Machine-learning estimates, not calculations

When a complex of Cl on the C site and an extra, interstitial Ni atom in 4H-SiC is calculated with ML-HSE06, the energy released by the reaction Cl_C(+2) + Ni_i(0) → Cl_C–Ni_i(+2) is 0.96 eV.

When the 1NN complex of Cu at an interstitial site with a single Nb atom replacing Hf in HfO2 in Pca21 is calculated with ML-HSE06 (remark: shallow levels aren't counted), the thermodynamic -3/-4 level above the valence band is 5.82 eV.

We ran ML-HSE06 on a complex of a Cl atom occupying a N site and a H atom at an interstitial site in wurtzite GaN and found that its binding energy for E_F pinned at the conduction band's bottom is 1.4 eV.

We ran surrogate HSE06 on the N_O-Na_Zr pair in monoclinic ZrO2 and found that its association energy for N_O(+3) + Na_Zr(-1) → N_O–Na_Zr(+2) is 3.34 eV.

We ran estimated r2SCAN on diffusing As interstitials in charge state 0 in α-quartz SiO2 and found that its kinetic barrier to long-range diffusion is 0.74 eV.